These calculated values have been blurred a little, so none is exact.

Here the maximum E_saddle among steps that move the dopant for vacancy-mediated calcium diffusion on the gallium sublattice in gallium nitride (charge state -4) (remark: The guest and the vacancy have formal charges of one sign, so they may repel, and be kept together only by the definition) is given by approximate r²SCAN as about 0.8 eV.
In the case of the vacancy-calcium pair (VO–CaGa) in beta-gallium oxide, the pair binding energy (> 0 is attractive) for neutral defects from approximate HSE is about 1.96 eV.
As for F on O's site next to a vacancy of N in Si2N2O (Cmc21) (remark: F_O–v_N(0) can rearrange into a lower defect; F_O–v_N can rearrange into a lower defect; the host may rearrange around F_O(0); v_N(0) can rearrange into a lower defect; v_N can rearrange into a lower defect), the pair binding energy (> 0 is attractive) for neutral defects with approximate HSE comes out at 2.44 eV.
Question: For Nb3Ge on In2AsP(001) (remark: this method failed its lab check), what is the n-type barrier height in approximate r²SCAN with HSE06 band edges? Answer: -0.46 eV.
The table lists the approximate r²SCAN migration energy barrier Em parallel to the (0 0 1) plane for interstitial beryllium diffusion in boron nitride (P63/mmc, hexagonal, charge state +2) as 0.2 eV.
Turning to a Zn0.6Y0.4O1.2/ML tungsten disulfide gate stack (remark: a learned potential made the glass; this method failed its lab check), the approximate r²SCAN with hybrid band edges Ec(Zn0.6Y0.4O1.2) - Ec(WS2) amounts to 1.56 eV.
Entry for Be replacing Al or Ga at the interface of Al0.25Ga0.75N grown on GaN(0001) (impurity sheet density 2.85×10¹⁴ cm⁻²): approximate r²SCAN energy on the Ga site in the first atomic layer of GaN relative to the main interface site = about -0.03 eV.
With the approximate HSE functional, the impurity energy at the interface relative to the Si interior for interstitial F at the Ge/Si(001) interface (impurity sheet density 1.69×10¹⁴ cm⁻²) works out to about -0.10 eV.
For the (0/+) charge transition level above the VBM for the yttrium-magnesium pair (YHf–MgHf) in ordered Hf0.5Zr0.5O2 (Pc, compositionally ordered alloy) (remark: the host may rearrange around Mg_Hf–Y_Hf(+1); Mg_Hf–Y_Hf can rearrange into a lower defect), the approximate r²SCAN value is about 0.6 eV.
The approximate r²SCAN number for the interface segregation energy with respect to a bulk-like site in GaAs of Be replacing Al or Ga at the interface of AlAs grown on GaAs(001) (impurity sheet density 1.56×10¹⁴ cm⁻²) is about 0.02 eV.
Approximate HSE puts the pair binding energy (> 0 is attractive) for neutral defects for the vacancy-oxygen pair (VSi–ON) in sinoite (disilicon dinitride oxide) (remark: O_N–v_Si can rearrange into a lower defect; v_Si can rearrange into a lower defect) at 4.93 eV.
For In replacing Al or Ga at the interface of AlAs grown on GaAs(001) (impurity sheet density 0.78×10¹⁴ cm⁻²), the interface segregation energy with respect to a bulk-like site in AlAs at the approximate r²SCAN level of theory is 0.0 eV.
The approximate r²SCAN data give the total energy with the impurity replacing Ge in the first atomic layer of Ge minus that with it at the main interface site for an interfacial C_Ge or C_Si defect in the Ge/Si(111) heterostructure (impurity sheet density 1.95×10¹⁴ cm⁻²) as -0.05 eV.
For Mo migration by the interstitial mechanism in WSe2 (P63/mmc, bulk 2H, charge +1, unpaired electrons: 5), the migration energy barrier Em parallel to the (0 0 1) plane expected from approximate r²SCAN is 0.57 eV.
The approximate r²SCAN+rVV10 work of separation for R-3m Y2C(10-14) on P-43m Cu3VS4(100) (remark: this method failed a lab check: work of separation) is 1.28 J m⁻².
In approximate HSE06 (Ansatz, unrelaxed), the E_seg (bulk → site) associated with As substituting for Ge in an amorphous Ti0.33(Si,Ge)0.67 contact film on Si0.5Ge0.5 (sample 3, site 3, 4 Ti and 2 Si neighbors) is about -1.25 eV.
